Estimated by a model fitted to DFT

As substituting Ti and migrating via a Ti vacancy in TiSi2 (C54) was studied in surrogate r2SCAN, where its kinetic barrier to long-range diffusion equals 3.75 eV.
Te_Co–V_Co pair in CoSi2 (fluorite-type) was studied in estimated r2SCAN, where its diffusion barrier equals 3.18 eV.
Interstitial Ru diffusion in YOF in R-3m (rhombohedral, charge 0) was studied in surrogate HSE06, where its energy barrier for diffusion (excluding formation) equals 1.6 eV.
Within ML-r2SCAN, Cd_C with a neighbouring V_C in the -4 charge state in 4H-SiC is found to have a diffusion barrier of 4.2 eV.
Within ML-r2SCAN, Nb migration by the interstitial mechanism in Al2O3 in C2/m (θ-phase, charge +1) is found to have a long-range migration barrier of 0.78 eV.
Si_i in charge state -2 in CaF2 in Fm-3m (fluorite-type) was studied in ML-estimated HSE06, where its diffusion barrier equals 0.91 eV.
Migration of the vanadium interstitial in zinc-blende cadmium(II) telluride (+1 charge state) was studied in surrogate r²SCAN, where its migration barrier equals 0.78 eV.
Within estimated r2SCAN, Ga in interstitial configuration, q = +1 in wurtzite ZnO is found to have a migration barrier of 0.83 eV.
C migration by the interstitial mechanism in ZrO2 in P42/nmc (tetragonal, charge -2) was studied in surrogate HSE06, where its kinetic barrier to long-range diffusion equals 1.71 eV.
Within ML-r2SCAN, migration of interstitial Au in ZnTe in F-43m (zinc-blende, charge +1) is found to have a migration barrier of 0.37 eV.
Mn interstitial in the +3 charge state in GeO2 in P3121 (α-quartz) was studied in ML-r2SCAN, where its rate-limiting migration barrier equals 0.38 eV.
Within estimated HSE06, interstitial Be, q = 0 in ZnSe (zinc-blende) is found to have a diffusion barrier of 0.77 eV.
Bi_int with charge -1 in bixbyite Sc2O3 was studied in estimated HSE06, where its migration barrier equals 1.34 eV.
Se_Ti + V_Ti complex in Ti in P63/mmc (hcp) was studied in ML-r2SCAN, where its migration energy equals 1.09 eV.
Within ML-predicted HSE06, the Cr interstitial in the +2 charge state in MgO (rock-salt) is found to have a migration barrier of 0.71 eV.
Within surrogate r2SCAN, the interstitial Ru atom [+1] in GaN in P63mc (wurtzite) is found to have a migration barrier of 1.12 eV.